{"compound": "Fe2Hf (10-10) surface", "space_group": "P6_422, no. 181", "method": "ML-DFT-r2SCAN", "half the trace of the surface stress tensor (tensile positive) [N/m]": 1.61}
{"compound": "GaBiAc2 (10-14) surface", "space_group": "R-3m, no. 166", "method": "ML-r2SCAN+rVV10", "half the trace of the surface stress tensor (tensile positive) [N/m]": 0.70}